Surrogate-model predictions

With surrogate HSE06, we obtain for calcium on the gallium site next to strontium substituting for gallium in wurtzite GaN an energy released by the reaction Ca_Ga(-1) + Sr_Ga(0) → Ca_Ga–Sr_Ga(-1) of 0.18 eV.
With estimated HSE06, we obtain for a complex of a N_O substitution and S at an O site in rutile SnO2 a binding energy (positive if they attract) (Fermi level at mid-gap) of 0.92 eV.
Calculations on the Cl_O-Ni_i pair in θ-Al2O3 (C2/m) with surrogate HSE06 yield a binding energy for Cl_O(+1) + Ni_i(+2) → Cl_O–Ni_i(+3) of -0.93 eV.
Calculations on one As atom in place of a host O atom and an extra Li atom between lattice sites side by side in baddeleyite-type HfO2 with ML-estimated HSE06 yield an energy gain upon As_O(+5) + Li_i(+1) → As_O–Li_i(+6) of -0.66 eV.
With ML-HSE06, we obtain for W on the In site beside a Re atom occupying a Zn site in crystalline InGaZnO4, with Ga and Zn ordered in rows a complex binding energy with E_F at mid-gap of -1.67 eV.
With ML-predicted HSE06, we obtain for one C atom in place of a host Si atom adjacent to one Lu atom in place of a host Si atom in diamond cubic Si (Fd-3m) a binding energy of the pair in charge state +1 of 1 eV.
With estimated HSE06, we obtain for a La atom occupying a Zr site beside B substituting for Hf in HfZrO4 (Pc) (an ordered alloy) a binding energy (attraction positive) for B_Hf(-3) + La_Zr(-1) → B_Hf–La_Zr(-4) of 0.11 eV.
With ML-HSE06, we obtain for C in place of one O atom next to a Si vacancy in α-quartz SiO2 a neutral binding energy of 6.77 eV.
With estimated HSE06, we obtain for substitutional Zr on the Ga sublattice beside substitutional Zr on the Ga sublattice in β-Ga2O3 a fixed-charge binding energy for Zr_Ga(+1) + Zr_Ga(+1) → Zr_Ga–Zr_Ga(+2) of -0.31 eV.
Calculations on the first-neighbour pair formed by Ca occupying one Ge site and Sc at a site normally held by Ge in rutile GeO2 with ML-estimated HSE06 yield a complex binding energy for total charge -1 of 0.54 eV.
Calculations on one C atom in an interstitial position immediately neighbouring Ga occupying one Ge site in germanium with estimated HSE06 yield a complex binding energy, Ga_Ge(-1) + C_i(+1) → Ga_Ge–C_i(0) of 0.71 eV.
Calculations on a complex of beryllium in an interstitial position and vanadium in an interstitial position in 3C-SiC (No. 216) with ML-predicted hybrid DFT (HSE06) yield an Eb (Be(i)^0 + vanadium(i)^0 ⇌ (Be(i)-vanadium(i))^0, positive = bound) of 1.45 eV.
Calculations on the V_Al-Na_i pair in wurtzite AlN (P63mc) with ML-estimated HSE06 yield a binding energy in the neutral charge state of 5.89 eV.
Calculations on a nearest-neighbor pair of interstitial Cr and substitutional P on the C sublattice in diamond (C) with ML-predicted HSE06 yield a binding energy associated with P_C(+1) + Cr_i(+2) → P_C–Cr_i(+3) of -1.82 eV.
Calculations on the Sb-on-Ge substitution next to a single B atom replacing Si in SiGe, ordered as zinc blende (the real alloy is random) with ML-predicted HSE06 yield a binding energy at E_F = the conduction band's bottom of 0.51 eV.
Calculations on the nearest-neighbour pair of the Cl_N substitutional defect and the V_N defect in h-BN with surrogate HSE06 yield a binding energy of the pair in charge state +2 of 0.78 eV.
With ML-predicted HSE06, we obtain for fluorine at a nitrogen site next to hafnium at a silicon site in sinoite (Si2N2O) a fixed-charge binding energy for F_N(-2) + Hf_Si(0) → F_N–Hf_Si(-2) of 1.7 eV.